Source of all values: a machine-learned model estimating the named method's output, not calculations or measurements. Some random noise has been added.

The table lists the ML-estimated HSE06 trap binding energy (last interstitial only, all species neutral, positive if trapped) for the complex formed when the S interstitial joins the vacancy-centred Sb4V cluster in Si as about -0.07 eV.
Applied to rock salt-structured VN (001) covered first with 4.8 Si atoms per square nanometre and then with Ag (111) (remark: this method has passed no lab check, and failed one on pairs that react), ML-estimated r2SCAN+rVV10 gives the relaxed work of separation (cost per unit area of detaching the film, with the impurity on the more favourable face) as 1.2 J m-2.
With ML-estimated HSE06, the pair binding energy (positive = bound) for neutral defects for a hydrogen–nitrogen defect pair (H(O)–N(O)) in cassiterite (stannic oxide) is about 0.6 eV.
The ML-estimated HSE06 value of the binding energy (positive if they attract) (between neutral defects) for a substitutional Hf impurity at the Zn site neighboring a substitutional Si impurity at the Zn site (HfZn–SiZn) in zincblende ZnS is 1.1 eV.
